## Sr3CaSe4 (P4/mmm)
ML-r2SCAN+rVV10 results
lattice vibrational free energy at 200 K: -5 meV/atom

## LaSbF8 (P21/m)
ML-r²SCAN results
lattice vibrational free energy at 200 K: 34 meV/atom

## K3AlSn2Te3S4 (P-1)
ML-r²SCAN results
lattice vibrational free energy at 200 K: -5 meV/atom

## Ca4Si3GeS8 (R-3m)
ML-r²SCAN results
lattice vibrational free energy at 200 K: 21 meV/atom

## Tl2PbZnBr6 (P1)
ML-r2SCAN+rVV10 results
lattice vibrational free energy at 200 K: -37 meV/atom

## NaInGeO4 (Pnma)
ML-r²SCAN results
lattice vibrational free energy at 200 K: 55 meV/atom

## Ba3MgRu2S9 (C2/c)
ML-r²SCAN results
lattice vibrational free energy at 200 K: 14 meV/atom

## FrAg2Ge3Bi2F15 (P-1)
ML-r²SCAN results
lattice vibrational free energy at 200 K: 10 meV/atom

## KClO4 (P-6m2)
ML-r²SCAN results
lattice vibrational free energy at 200 K: 62 meV/atom

## Li2BeSiSe4 (I-4)
ML-r²SCAN results
lattice vibrational free energy at 200 K: 29 meV/atom

## CuZn3 (Pm-3m)
ML-r²SCAN results
lattice vibrational free energy at 200 K: -1 meV/atom

## La3In5O12 (I-43m)
ML-r²SCAN results
lattice vibrational free energy at 200 K: 41 meV/atom

## Ca2CuTeO6 (I4/m)
ML-r²SCAN results
lattice vibrational free energy at 200 K: 53 meV/atom

## In4SiSb2Te (I-42m)
ML-r2SCAN+rVV10 results
lattice vibrational free energy at 200 K: -10 meV/atom

## Te3O4 (Pm-3n)
ML-r²SCAN results
lattice vibrational free energy at 200 K: 29 meV/atom

## Ag2ScGaTe4 (I-4)
ML-r2SCAN+rVV10 results
lattice vibrational free energy at 200 K: -20 meV/atom

## Y2ScSbO7 (Imma)
ML-r²SCAN results
lattice vibrational free energy at 200 K: 56 meV/atom

## Cs2Mg4Be2FeH16 (P21)
ML-r²SCAN results
lattice vibrational free energy at 200 K: 139 meV/atom

## Rb2CaSI2 (Cmc2_1)
ML-r2SCAN+rVV10 results
lattice vibrational free energy at 200 K: -26 meV/atom

## K16ZnHg7Te16 (Ibam)
ML-r2SCAN+rVV10 results
lattice vibrational free energy at 200 K: -31 meV/atom

## EuPSe3 (P21/c)
ML-r²SCAN results
lattice vibrational free energy at 200 K: 0 meV/atom

## ordered Ba0.25Sr0.75O (Cmmm)
ML-r2SCAN+rVV10 results
lattice vibrational free energy at 200 K: 19 meV/atom

## MgGaAlTe2S2 (P1)
ML-r2SCAN+rVV10 results
lattice vibrational free energy at 200 K: 14 meV/atom

## Sm3NiGaS7 (P63)
ML-r2SCAN+rVV10 results
lattice vibrational free energy at 200 K: 16 meV/atom

## BaAsO3 (Pm)
ML-r2SCAN+U results
lattice vibrational free energy at 200 K: 40 meV/atom

## MgGaAlS4 (I-4)
ML-r²SCAN results
lattice vibrational free energy at 200 K: 32 meV/atom

## SrIn2GeO6 (Fdd2)
ML-r²SCAN results
lattice vibrational free energy at 200 K: 49 meV/atom

## Ra3As2S8 (P-3m1)
ML-r2SCAN+rVV10 results
lattice vibrational free energy at 200 K: 4 meV/atom

## CsGdW2O8 (P2/c)
ML-r²SCAN results
lattice vibrational free energy at 200 K: 50 meV/atom

## Sc4MnSbAsS6 (Fdd2)
ML-r²SCAN results
lattice vibrational free energy at 200 K: 18 meV/atom

## Lu6ScGaTe8SO3 (R3m)
ML-r²SCAN results
lattice vibrational free energy at 200 K: -1 meV/atom

## CaNi3P (P4/nmm)
ML-r²SCAN results
lattice vibrational free energy at 200 K: 20 meV/atom